Properties predicted by machine learning for materials that may not exist (not calculations).

Fe6Rh2Pt (P-3m1) was studied in ML-r2SCAN, where its K equals 199 GPa.
Within ML-r2SCAN+U and HSE06, monoclinic MnZr(BO3)2 (P2/c) is found to have an absolute infrared intensity of the most intense band of 2545 km/mol.
LaPd4Rh (Cmcm) was studied in ML-r2SCAN, where its average interband dielectric loss factor ε″ over the 800–2500 nm band equals 42.
Within ML-r2SCAN, rhombohedral RhZrO (R-3c) is found to have a calculated density of 8.3 g/cc.
monoclinic Cs2Tl3InCl6 (C2/m) was studied in ML-r2SCAN+rVV10, where its E_coh (SOC) equals 2.9 eV/atom.
Within ML-r2SCAN+SOC, trigonal BaPb2(CO3)2 (P-3) is found to have a SOC-induced valence-band spin splitting of 0.0 meV.
monoclinic Ca2ZnIrO6 (P21/c) was studied in ML-r2SCAN, where its energy span of the magnon dispersion equals 24 meV.
Cs4SrU3O12 (Im-3m) was studied in ML-r2SCAN, where its energy separation to the next conduction band equals 0.0 eV.
CsHCrO4 (P21/m) was studied in ML-r2SCAN+SOC, where its r2SCAN band gap with spin-orbit coupling equals 3.3 eV.
Within ML-r2SCAN+U and HSE06, CrSrP2O7 (P1) is found to have a maximum thickness-mode electromechanical coupling coefficient k_t² of 3.3 %.
Within ML-r2SCAN, orthorhombic MgFe6Ge6 (Immm) is found to have a F_vib(600 K) of -130 meV per atom.
RbGe2VCl8 (P-1) was studied in ML-r2SCAN+U+rVV10, where its energy separation to the next valence band of the same spin equals 0.08 eV.
Within ML-r2SCAN, orthorhombic SrY3Au2 (Pmc21) is found to have a reflectivity for light of wavelength 650 nm of 52 %.
tetragonal BaAgAs (I41md) was studied in ML-r2SCAN+rVV10 shifted to the HSE06 gap, where its refractive-index anisotropy at 589 nm equals 0.7.
tetragonal AgCu4Ga4 (I4/mmm) was studied in ML-r2SCAN, where its lowest volume plasmon energy Ep equals 14 eV.
hexagonal YGaB (P-6m2) was studied in ML-r2SCAN, where its real part of the dielectric function at 633 nm equals 7.
Within ML-r2SCAN, tetragonal Ca3GaN3 (P4/mmm) is found to have a specific heat at constant volume at 298 K of 0.62 J/(g K).
Within ML-r2SCAN+U, Co2TiO5 (C2/c) is found to have a predicted hydrostatic deformation potential of the gap (dE_g/dlnV) of -0.4 eV.
U3NbC4 (Pm-3m) was studied in ML-r2SCAN, where its transport spin polarization Pt equals -36 %.
orthorhombic FrH2TaO4 (Fdd2) was studied in ML-r2SCAN, where its effective electron mass in the c direction equals 0.6 m₀.
Within ML-r2SCAN, monoclinic Ba2YF8 (C2/m) is found to have an elastic stiffness C33 of 99 GPa.
orthorhombic YPtRh2 (Pmmn) was studied in ML-r2SCAN, where its cohesive energy per atom equals 5.9 eV/atom.
Within ML-r2SCAN+rVV10, tetragonal CsSi3BP4 (I-4) is found to have a F_vib(100 K) of 57 meV per atom.
A neutral Ca vacancy defect (VCa) in garnet-type Ca3In2Si3O12 (Ca-rich) was studied in ML-r2SCAN, where its change in net magnetic moment equals 2.1 Bohr magnetons.